Sr18AgAu32 in Pmm2 | ML-r2SCAN+rVV10 | predicted band gap Eg 0.00 eV